Neural-network predictions for real and hypothetical materials (not first-principles results):

compound; functional; specific interfacial energy [J m-2]
Tm–α-Ga2O3 (0001) interface; ML-r²SCAN; -7.09
RhAs–c-BN (110) interface; ML-r²SCAN; 3.70
Pd2Si–AlGaAs2 (001) interface; ML-r²SCAN; 1.00
TaB2 on 6H-SiC(000-1); ML-r²SCAN; 1.29
PtSn on Ge(001); ML-r²SCAN; 0.69
IrGe–H-terminated diamond (110) interface; ML-r²SCAN; 0.49
WB2 on CdSe(000-1); ML-r²SCAN; 1.59
ZrOs2–ZnO (000-1) interface; ML-r²SCAN; -2.64
ZrRuSi–Ge (110) interface; ML-r²SCAN; 0.87
ZrW2–ZnO (10-10) interface; ML-r²SCAN; -1.86
Ti5Te4 on c-BN(001); ML-r²SCAN; 3.28
Ca5Ag3–AlGaN2 (10-10) interface; ML-r²SCAN; 0.31